Output of a DFT surrogate for known or invented materials:

Calculations on MgGeAs$_2$(100) on Cu$_2$CdSnTe$_4$(103) with ML-r²SCAN+rVV10 yield a shortest distance across the interface of 2.4 Å. With ML-r²SCAN+rVV10 with HSE06 band edges, we obtain for SrZnO$_2$(101) with a BaS(100) overlayer a conduction-band offset (BaS minus SrZnO$_2$) of 0.0 eV.